Learned estimates of DFT results (not first-principles results):

## R-3m Ti8C5(0001) on P3121 Te(10-10)
ML-r2SCAN+rVV10 with HSE06 band edges results
remark: this method failed a lab check
n-type SBH: 0.3 eV

## tetragonal Cs2NaTiOF5 (I4mm)
ML-r²SCAN results
electron effective mass m*: 27 m_0

## CuZn(110)–single-layer gallium selenide interface
ML-r2SCAN+rVV10 with HSE06 band edges results
remark: this method failed a lab check
n-type SBH: 1.0 eV

## durangite (NaAl(AsO4)F), (100) surface
ML-r2SCAN+rVV10 results
ionisation energy: 7.8 eV

## osmium(0001)/magnesium oxide (001)
ML-r2SCAN+rVV10 results
remark: this method failed a lab check
W_sep: 0.8 J/m^2

## amorphous Si68Sr27Al5 oxynitride with 91% N
ML-r2SCAN+rVV10 results
remark: a learned potential made the glass
modulus of elasticity in tension: 147 GPa

## amorphous Ni79B21 oxide
ML-r2SCAN+rVV10 results
remark: a learned potential made the glass
modulus of elasticity in tension: 93 GPa

## orthorhombic Pb2In3Cl7 (Cmc21), missing chlorine atom (VCl), defect formation energy minimized over growth conditions
ML-r2SCAN with HSE06 band edges results
remark: further charges may be stable
energy of defect formation with the Fermi level at the gap centre: 0.8 eV

## CuPd(110)/Zr-terminated calcium zirconate (010)
ML-r2SCAN+rVV10 with HSE06 band edges results
n-type SBH: 2.7 eV

## orthorhombic TiCu3Sb8Pd2 (Pnma)
ML-r2SCAN+rVV10 results
shear elastic modulus: 37 GPa

## tetragonal ZnGaAlS4 (I-4)
ML-r2SCAN+rVV10 results
predicted energy gap: 3.3 eV

## Cs3SnPTe2 (P21/c)
ML-r²SCAN results
shear elastic modulus: 4.9 GPa

## Hg0.4375Mg0.5625Te/Hg0.5625Cd0.4375Te on CdTe(001)
ML-HSE06 with spin–orbit coupling results
remark: this method failed a lab check
conduction-band edge of Hg0.5625Cd0.4375Te above that of Hg0.4375Mg0.5625Te: -0.6 eV

## Li2MnSiS4 (R-3m)
ML-r2SCAN and PBEsol+U results
static relative permittivity: 22

## P63/mmc Ho(10-10) on I4/mmm Nd2O2Te(102)
ML-r2SCAN+rVV10 with HSE06 band edges results
remark: this method failed a lab check; 4f levels left out
n-type SBH: 0.3 eV

## tetragonal CsCu7Sn8 (I4/mmm)
ML-PBEsol results
electron-phonon resistivity at 300 K: 20 μΩ-cm

## Fm-3m germanium telluride (100)/P212121 barium germanate (001)
ML-r2SCAN+rVV10 results
remark: this method failed a lab check
W_sep: 0.5 J/m^2

## Y5NbZn3Ga4Cu4 (P4/mmm)
ML-r2SCAN, quasi-harmonic to first order results
average linear CTE at room temperature (r2SCAN): 14 10⁻⁶/K

## Pm-3m thorium monotelluride (110) on Pm-3m barium zirconate (100)
ML-r2SCAN+rVV10 with HSE06 band edges results
remark: this method failed a lab check
n-type SBH: 0.2 eV

## amorphous Si24Ge6As70
an ML model of a learned potential results
mass density (ρ): 4.1 g/cm3

## Fm-3m strontium telluride (100)/Pm-3m cesium lead fluoride (110), coincidence cell 2
ML-r2SCAN+rVV10 results
remark: this method failed a lab check
W_sep: 0.5 J/m^2

## rhodium(001)/yttrium orthosilicate (001)
ML-r2SCAN+rVV10 with HSE06 band edges results
n-type SBH: 3.7 eV

## rhombohedral Sb2AsS (R-3m)
ML-r2SCAN+rVV10 results
predicted energy gap: 0.0 eV

## monoclinic Na2HfS3 (C2/m), (11-1) surface
ML-r²SCAN results
ionisation energy: 5.5 eV

## P6/mmm tantalum diboride (0001) on P-3m1 SrMg2N2(0001)
ML-r2SCAN+rVV10 with HSE06 band edges results
remark: this method failed a lab check
n-type SBH: 2.3 eV

## AlGaN2(0001)–titanium diboride interface
ML-r2SCAN with HSE06 band edges results
remark: this method failed a lab check
n-type SBH: 2.4 eV

## tetragonal Ag2BeGeS4 (I-42m)
ML-r2SCAN+rVV10 results
effective hole mass: 0.9 m_0

## triclinic Cu20TaO12(PO4)7 (P1)
ML-r2SCAN+U results
shear elastic modulus: 42 GPa

## trigonal ordered V9Te10.5Se0.5 (P321), tellurium interstitial migration, path: the easiest
ML-r2SCAN+rVV10 on a learned potential's paths results
E_mig: 0.4 eV

## CuAl2O4 (Imma), neutral Al vacancy, Al-rich
ML-r2SCAN+U results
formation energy E_f: 10.9 eV

## Pm-3m TlCl(110) on Fd-3m C(100)
ML-r2SCAN+rVV10 with HSE06 band edges results
valence-band edge of TlCl above that of C: -0.2 eV

## zirconium silicon selenide–single-layer molybdenum ditelluride interface
ML-r2SCAN+rVV10 with HSE06 band edges results
remark: this method failed a lab check
n-type SBH: 1.2 eV